Calculated results with some random noise added

crystal; system; functional; remark; result
ferroelectric orthorhombic HfO2; Si_Hf-Ti_Hf complex; approximate HSE06; -; energy gain upon Si_Hf(+1) + Ti_Hf(0) → Si_Hf–Ti_Hf(+1) 0.7 eV
α-Al2O3; complex of fluorine replacing an oxygen atom and a hydrogen interstitial; approximate HSE06; a lower state of F_O–H_i(+3) may be missing; thermodynamic charge transition level (+3/+2) from the valence band 0.42 eV